Every entry in this file is a machine-learned estimate of what the listed functional would return, not a calculated or measured result. Some random noise has been added.

The ML-estimated r2SCAN functional places the minimum segregation energy (interface minus semiconductor interior, at the most favourable site) for Be substituting for Si at the boundary between Si(001) and a film of NbAu2 (remark: an idealized interface) at -1.6 eV.
For the best-site segregation energy for an interface between Rh and Ge(110) containing O at an interstitial site (remark: an idealized interface), the ML-estimated r2SCAN value is -0.6 eV.
We report the ML-estimated r2SCAN relaxed separation work for a layer of Sc(0001) on a substrate of bixbyite-type In2O3(110) with S at an areal density of 4.1 nm^-2 sandwiched between them (remark: not checked against measurements) as 4.91 J/m2.
For Mg at a site normally held by Si at an interface site in the Lu5Si3/Si(001) stack (remark: an idealized interface), the minimum segregation energy (interface minus semiconductor interior, at the most favourable site) at the ML-estimated r2SCAN level of theory is about -2.67 eV.
The ML-estimated HSE06 functional places the pair dissociation energy (energy needed to split the neutral pair into isolated neutral defects) for a single Fe atom replacing Ge adjacent to a single Ta atom replacing Ge in SiGe (F-43m) at 1.12 eV.
The defect-defect binding energy for the C-on-Se substitution as a nearest neighbour of the As_W substitutional defect in monolayer WSe2 (remark: all defects neutral), according to ML-estimated HSE06, is 0.97 eV.
With exchange and correlation described by ML-estimated r2SCAN, the interface segregation energy (referenced to the dopant inside the semiconductor, negative if the best interface site attracts it) for the Ru_i defect at the buried interface of ZrSi2 (C49)-covered Ge(001) (remark: an idealized interface) is -2.6 eV.
The segregation energy (negative when the best interface site is more stable than a site inside the semiconductor) that ML-estimated r2SCAN assigns to a single Al atom replacing Si at an interface site in the Y5Ge3 (Mn5Si3 type)/Si(001) stack (remark: an idealized interface) is -1.7 eV.
For a layer of Ir(001) on a substrate of ZrO2(-111) (baddeleyite structure) with 6.8 atoms/nm² of N sandwiched between them (remark: not checked against measurements), ML-estimated r2SCAN gives the separation energy per unit area (after relaxation, impurity kept on the side that minimizes the energy) as about 0.6 J/m2.
The ML-estimated HSE06 number for the defect-pair binding energy (all species neutral, positive for attraction) of the Fe_i defect and substitutional B on the Ge site side by side in SiGe is about 1.6 eV.
The ML-estimated r2SCAN result for the bulk-to-interface transfer energy (dopant energy at the best interface site minus that in the semiconductor) of the W_i defect at the plane of contact between Ca5Ge3 (relaxed from COD 1525750) and Si(110) (remark: an idealized interface) is -0.97 eV.
